Estimated by a model fitted to DFT

According to ML-hybrid DFT (HSE06), the H-As pair (H_i–As_Si) in 3C-SiC (space group No. 216) has a binding energy (positive if they attract) (As_Si(+1) + H_i(-1) → As_Si–H_i(0)) of 0.42 eV.

According to estimated hybrid DFT (HSE06), the La-Be pair (La_Hf–Be_Hf) in baddeleyite-type HfO2 has a binding energy (positive if they attract) (Fermi level at the host's own trapped hole's level) of 1.31 eV.

According to ML-hybrid DFT (HSE06), the Na-Hf pair (Na_Hf–Hf_O) in HfZrO4 (space group No. 7) (ordered alloy structure) has a binding energy (positive if they attract) (Hf_O(-2) + Na_Hf(-3) → Hf_O–Na_Hf(-5)) of -0.18 eV.

At the estimated hybrid DFT (HSE06) level, the Co-Ti pair (Co_i–Ti_Al) in alpha-Al2O3 (space group No. 167) shows a binding energy (positive if they attract) (Ti_Al(-1) + Co_i(-1) → Ti_Al–Co_i(-2)) of 0.61 eV.

At the estimated hybrid DFT (HSE06) level, the N-Mo pair (N_i–Mo_Ga) in GaN shows a binding energy (positive if they attract) (Mo_Ga(+1) + N_i(0) → Mo_Ga–N_i(+1)) of 1.61 eV.

At the ML-estimated hybrid DFT (HSE06) level, the N-Ga pair (N_i–Ga_In) in cubic In2O3 shows a binding energy (positive if they attract) (between neutral defects) of 0.42 eV.

At the estimated hybrid DFT (HSE06) level, the C-As pair (C_O–As_O) in rutile SnO2 (space group No. 136) shows a binding energy (positive if they attract) (As_O(+1) + C_O(+4) → As_O–C_O(+5)) of 2.19 eV.

At the estimated hybrid DFT (HSE06) level, the N-Pt pair (N_i–Pt_Si) in Si shows a binding energy (positive if they attract) (Fermi level at the conduction band's bottom) of 1.34 eV.

According to ML-predicted hybrid DFT (HSE06), Ru on Ge's site next to a vacancy of Ge in zinc-blende SiGe (space group F-43m) (an ordered alloy) has a binding energy (positive if they attract) (Fermi level at mid-gap) of 1.38 eV.

According to ML-hybrid DFT (HSE06), the Na-Be pair (Na_i–Be_C) in cubic diamond (C) has a binding energy (positive if they attract) (between neutral defects) of 6.55 eV.